A fitted model's guesses for materials that may not exist (not simulated directly)

| Crystal | Space group | System | Method | Result |
|---|---|---|---|---|
| Sr4Ca3Ge3Sb2 | Cmmm | - | ML-r2SCAN | reflectance at the dip 36.2 % |
| Ti15Si3AgMo6C | Amm2 | - | ML-r2SCAN | Debye characteristic temperature 441 K |
| Pd4AgZn3 | Pmmm | - | ML-r2SCAN | intensity reflection coefficient at 550 nm 58.3 % |
| Ir2FeWO6 | P1 | - | ML-r2SCAN+U | frequency of the highest longitudinal optical (LO) mode at the Γ point 766 cm^-1 |
| Ti3Ce6P10 | P1 | - | ML-r2SCAN | net magnetization 0.195 Bohr magnetons per atom |
| ZrTaCo2 | P3m1 | - | ML-r2SCAN | d ln μ/d ln V of the magnetic moment μ 3.35 |
| Sn2Ge2PS4 | P3 | - | ML-r2SCAN | real relative permittivity (n² − k²) at 633 nm 11.7 |
| AgAl(SO4)2 | C2/m | - | ML-r2SCAN shifted to the HSE06 gap | Abbe number Vd 80 |
| LaTaCrSi2 | I-4m2 | - | ML-r2SCAN | avg. Im ε_inter for λ from 800 to 2500 nm 25.0 |
| Ba4MnV3O12 | C2/m | - | ML-r2SCAN | unscreened free-carrier plasma energy ħω_p 0.93 eV |
| Rb4BeP2 | R-3m | (0001) surface, from the bulk band edges | ML-HSE06 | CBM depth below vacuum 0.57 eV |
| Ca4LaY3Al8Ir4 | P1 | - | ML-r2SCAN | net magnetization 0.001 Bohr magnetons per atom |